Cmcm InBr(010)/Fd-3m Si(110) heterojunction, lattice match 2
functional: ML-r²SCAN+rVV10 with HSE06 band edges
valence-band offset (film minus the substrate): -0.1 eV

Pmmn TaNi3(010)/P-3m1 La2O2S(0001) interface
functional: ML-r²SCAN+rVV10 with HSE06 band edges
remark: this method failed a lab check
Schottky barrier Φ_n: 1.1 eV

Pt2InSb in P-6m2
functional: ML-r²SCAN+rVV10
shear modulus G: 44 GPa

ScAl3 on N-terminated diamond(110)
functional: ML-r2SCAN
interface energy per unit area: 4.6 J/m²

I-42d CuBSe2(101) on a Fdd2 PtF4(110) substrate
functional: ML-r²SCAN+rVV10
remark: this method failed a lab check
work of separation: 1.6 J/m²

HfY3N4 in R-3m, neutral N-site vacancy (V_N), N-rich
functional: ML-r2SCAN
ΔE_f: 4.4 eV

TiBaTeO6 in P-4m2
functional: ML-r2SCAN
bulk modulus: 105 GPa

CuN2O6 in Cmc2_1
functional: ML-r²SCAN+U
average electron effective mass: 14 m0